Surrogate-model predictions

Diffusion of interstitial magnesium in 4H-CSi (charge state +2) was studied in ML-r²SCAN, where its migration barrier equals 2.43 eV.
Within ML-HSE, a chlorine interstitial paired with cadmium at the gallium position in GaN is found to have a binding energy (positive if they attract) (between neutral defects) of 2.78 eV.
Oxygen-vacancy-assisted migration of oxygen-site phosphorus in monoclinic HfO2 (charge state +1) was studied in surrogate r²SCAN, where its migration barrier equals 2.59 eV.
Within ML-estimated r²SCAN, diffusion of interstitial tin in monoclinic O2Zr (charge state +2) is found to have a migration barrier of 2.47 eV.
C on O's site next to interstitial Mn in β-Ga2O3 (C2/m) was studied in ML-predicted HSE, where its binding energy (positive if they attract) (C_O(+1) + Mn_i(+2) → C_O–Mn_i(+3)) equals 0.68 eV.
A hydrogen interstitial paired with a chromium interstitial in theta-Al2O3 was studied in ML-HSE, where its binding energy (positive if they attract) (between neutral defects) equals 2.96 eV.
A cobalt interstitial paired with arsenic at the oxygen position in monoclinic ordered Hf0.5Zr0.5O2 (Pc) (alloy with ordered site occupancy) was studied in surrogate HSE, where its binding energy (positive if they attract) (As_O(+5) + Co_i(+3) → As_O–Co_i(+8)) equals -1.48 eV.
Within ML-predicted HSE, a manganese interstitial paired with a chlorine interstitial in Si is found to have a binding energy (positive if they attract) (Fermi level at the conduction band's bottom) of 1.31 eV.
Within estimated HSE, calcium at the zinc position paired with silver at the zinc position in OZn is found to have a binding energy (positive if they attract) (Ag_Zn(+1) + Ca_Zn(0) → Ag_Zn–Ca_Zn(+1)) of 0.06 eV.
A sodium interstitial paired with tantalum at the germanium position in alpha-quartz GeO2 was studied in ML-estimated HSE (remark: shallow levels aren't counted), where its transition level above valence band (+2/0) equals 3.92 eV.
Within ML-predicted HSE, tin at the lanthanum position paired with nitrogen at the oxygen position in rhombohedral AlLaO3 is found to have a binding energy (positive if they attract) (between neutral defects) of 2.86 eV.
Interstitial C next to interstitial Li in alpha-quartz SiO2 (P3221) was studied in ML-HSE (remark: shallow levels aren't counted), where its transition level below conduction band (+3/+2) equals 6.71 eV.